* SiTe2 (silicon ditelluride) [Ibam], (1 1 0)-oriented surface: ML-r2SCAN+rVV10 ionization energy 5.23 eV
* Ta2HgO6 [Pbcn], (0 0 1)-oriented surface: ML-r2SCAN+D4 ionization energy 7.64 eV
* Al2Ba3P4 [C2/c], (1 1 -1)-oriented surface: ML-r²SCAN ionization energy 3.48 eV
* SnRb3OF5 [P21], (1 0 -1)-oriented surface: ML-r²SCAN ionization energy 4.72 eV